Task: estimate the ML-r2SCAN on a learned potential's paths result for vacancy-mediated Ge self-diffusion in Al2 Ge1 O4 [Fd-3m] (ion charge: 2, path: the easiest).
Answer: migration barrier 1.0 eV

Task: estimate the ML-r2SCAN on a learned potential's paths result for migration of the O interstitial in O2 Sn1 [P4₂/mnm] (path: the easiest).
Answer: migration barrier 0.8 eV

Task: estimate the ML-r2SCAN on a learned potential's paths result for vacancy-mediated Zn self-diffusion in O3 Se1 Zn4 [P-43m] (ion charge: 2, path: the easiest).
Answer: migration barrier 0.8 eV

Q: What does ML-r2SCAN on a learned potential's paths give for migration of the Sc interstitial in C1 Sc3 Si1 [Pm-3m] (path: the easiest)?
A: The migration barrier is 0.5 eV.

Q: What does ML-r2SCAN on a learned potential's paths give for vacancy-mediated O self-diffusion in Gd3 O6 Y1 [R-3] (ion charge: -2, path: the easiest)?
A: The migration barrier is 0.9 eV.

Q: What does ML-r2SCAN on a learned potential's paths give for migration of the Al interstitial in Al1 C1 Cu2 [P6₃/mmc] (path: the easiest)?
A: The migration barrier is 0.5 eV.

Task: estimate the ML-r2SCAN on a learned potential's paths result for Y migration by the interstitial mechanism in Ba2YAlO5 [P21/c] (charge: 2, path: the easiest).
Answer: migration barrier 1.2 eV

Q: What does ML-r2SCAN on a learned potential's paths give for vacancy-mediated Ba self-diffusion in Ba3 Pt1 [Pm-3n] (path: the easiest)?
A: The migration barrier is 0.5 eV.

Task: estimate the ML-r2SCAN on a learned potential's paths result for vacancy-mediated Mg self-diffusion in ordered Cd₀.₂₅Mg₀.₇₅Se [P-43m] (ion charge: 2, path: the easiest).
Answer: migration barrier 0.9 eV

Q: What does ML-r2SCAN+rVV10 on a learned potential's paths give for Te migration by the interstitial mechanism in Zr2Ga5Te9 [C2/m] (path: the easiest)?
A: The migration barrier is 0.5 eV.

Q: What does ML-r2SCAN+rVV10 on a learned potential's paths give for In migration by the vacancy mechanism in InSb [F-43m] (charge: 3, path: the easiest)?
A: The migration barrier is 1.3 eV.

Q: What does ML-r2SCAN on a learned potential's paths give for Fe migration by the vacancy mechanism in Fe2Zn [I4/mcm] (path: the easiest)?
A: The migration barrier is 0.7 eV.

Q: What does ML-r2SCAN on a learned potential's paths give for migration of the Hf interstitial in Bi1 C1 Hf3 [Pm-3m] (path: the easiest)?
A: The migration barrier is 0.7 eV.

Task: estimate the ML-HSE06 on a learned potential's paths result for migration of the Zn interstitial in Hf1 O3 Zn1 [R3c] (ion charge: 2, path: the easiest).
Answer: migration barrier 1.1 eV

Task: estimate the ML-HSE06 on a learned potential's paths result for migration of the Cu interstitial in ordered CuSb₀.₁₂₅As₀.₈₇₅ [F-43m] (ion charge: 3, path: the easiest).
Answer: migration barrier 0.3 eV

Task: estimate the ML-HSE06 on a learned potential's paths result for vacancy-mediated Zn self-diffusion in Ga1 P1 S2 Zn2 [Cmc2₁] (ion charge: 1, path: the easiest).
Answer: migration barrier 1.1 eV